Estimated by a model fitted to DFT

compound  theory  ideal work of separation [J m⁻²]
cubic LaSn3(110)/cubic ZrRu(110)  ML-r2SCAN+rVV10  3
cubic ThO2(111)/orthorhombic BaZnOS(011)  ML-r2SCAN+rVV10  0.74